Task: estimate the ML-r²SCAN+rVV10 and r²SCAN result for ZnInBTeSe$_3$ (space group P1).
Answer: largest longitudinal g 38 mV m/N

Task: estimate the ML-r²SCAN+rVV10 and r²SCAN result for GeSeS (space group P3m1).
Answer: largest longitudinal g 62 mV m/N

Task: estimate the ML-r2SCAN result for Al$_3$Cu$_5$Te$_4$S$_3$ (space group Cc).
Answer: largest longitudinal g 14 mV m/N

Task: estimate the ML-r2SCAN result for CaTiN$_2$ (space group I-42d).
Answer: largest longitudinal g 158 mV m/N

Task: estimate the ML-r²SCAN+rVV10 and r²SCAN result for CdInAlTeS$_3$ (space group P1).
Answer: largest longitudinal g 85 mV m/N

Q: What does ML-r2SCAN give for CuAlTeSe (space group Cc)?
A: The largest longitudinal g is 8 mV m/N.

Task: estimate the ML-r²SCAN+rVV10 and r²SCAN result for CaZnOTe (space group P6$_3$mc).
Answer: largest longitudinal g 86 mV m/N

Task: estimate the ML-r²SCAN+U and HSE06 result for Ga3Fe2RuRh2O12 (space group R3).
Answer: largest longitudinal g 17 mV m/N

Q: What does ML-r²SCAN+rVV10 and r²SCAN give for NaMg$_2$InTe$_4$ (space group I-42m)?
A: The largest longitudinal g is 82 mV m/N.

Q: What does ML-r2SCAN give for ZnIn3SnP5 (space group C222)?
A: The largest longitudinal g is 2 mV m/N.

Task: estimate the ML-r2SCAN result for AlGa2P3 (space group Cc).
Answer: largest longitudinal g 8 mV m/N

Task: estimate the ML-r²SCAN+rVV10 and r²SCAN result for Cs2NaSn2GeAsP2 (space group P63mc).
Answer: largest longitudinal g 28 mV m/N